YBiO2Te (space group P21/m) | ML-HSE06 hybrid DFT | estimated band gap 1.96 eV
a-Ta<sub>2</sub>O<sub>5</sub>/GaN interface | ML-r2SCAN with hybrid band edges (remark: a learned potential made the glass; this method failed a lab check) | electron barrier 1.26 eV
interface between Re<sub>2</sub>P and In<sub>2</sub>AsP (001) | ML-r2SCAN meta-GGA | interface energy 1.33 J/m²
crystalline SnC on amorphous ZrO2 | ML-r2SCAN meta-GGA (remark: a learned potential made the glass) | unrelaxed work of separation 1.50 J/m²
Mg<sub>2</sub>SnGeN<sub>4</sub> (space group No. 31) | ML-HSE06 hybrid DFT | estimated band gap 2.68 eV
BaCuAl<sub>2</sub> (space group No. 63) | ML-r2SCAN meta-GGA | plasma frequency 3.96 eV
amorphous 65.9SnO<sub>2</sub>·9.9In<sub>2</sub>O<sub>3</sub>·17.6SiO<sub>2</sub>·6.6WO<sub>3</sub> | ML-r2SCAN with HSE06's shift (remark: a learned potential made the glass; this method failed a lab check) | estimated Tauc gap 2.97 eV
PbGa<sub>2</sub>O<sub>4</sub> (space group No. 40) | ML-r2SCAN meta-GGA | electronic permittivity 3.84
Ag3Sn (space group Pmmn) | ML-r2SCAN meta-GGA | mean linear thermal expansion at 300 K 23.3 ppm/K
Cd2Sn2Sb3P (space group C2), Sn on Cd's site | ML-r2SCAN+rVV10 with HSE06 band edges (remark: further charges may be stable) | transition level above valence band (+1/0) 0.38 eV
Hf (0001) contact to single-layer GaSe | ML-r2SCAN+rVV10 with HSE06 band edges (remark: this method failed a lab check) | electron barrier 1.60 eV
Ta4CuGe (space group I422), (101) surface | ML-r2SCAN meta-GGA | work function 4.13 eV